Estimates, from a fitted model

Columns: ML-estimated highest zone-centre phonon frequency [meV]; ML-estimated thermal conductivity k [W/mK]; ML-estimated characteristic Debye temperature [kelvins]; ML-estimated mean atomic volume [Å³]
NdAl3(BS3)4: 112 1.69 343 19.28
YZn2O4: 80.7 7.6 452 12.66
Gd2GeCl2: 31.5 1.76 228 27.1
BiAsSe4: 36.1 0.75 161 26.5
FeBi2Se4: 25.8 1.15 161 25.9
Rb2Ni3Au2Br14: 33.3 0.56 120 29.7
Mn0.87Fe0.13S: 41.4 2.33 307 19.45
Rb2NdAgCl6 [#225]: 34.7 0.487 170 30.5
YbO9N3: 215 2.25 251 14.01
NbB1.9502H0.0398 [#191]: 107 91 850 8.90
KH2C: 349 2.99 288 14.88
Er(AlS2)3: 60.7 1.53 341 20.8
Rb3BiSe3 [#198]: 22.1 0.54 132 37.2
Lu2CuO4: 78.2 6.1 356 11.93
PSeS4: 74.3 2.13 183 25.8
Yb3NO8: 139 2.44 345 11.95